| Formula | Space group | Theory | Estimated band gap Eg [eV] |
|---|---|---|---|
| CsKGa2S2Cl4 | P1 | ML-HSE06 hybrid DFT | 4.8 |
| Zn5In10Te12S8 | I-42m | ML-G0W0 with spin-orbit coupling | 1.6 |
| In9P7Te3 | Cm | ML-HSE06 hybrid DFT | 0.8 |
| BaMg3(NH2)3ClF4 | P1 | ML-DD-r2SCANH with spin-orbit coupling | 7.6 |